Machine-learning estimates, not calculations

According to surrogate r2SCAN+rVV10, Pm-3m SrMg(100) on P63/mmc NbSe2(0001) has a W_sep of 2.07 J m-2. According to surrogate r2SCAN+rVV10, Fm-3m CdO(100) on top of I4/mmm Sr2TiO4(001) has a W_sep of 0.99 J m-2.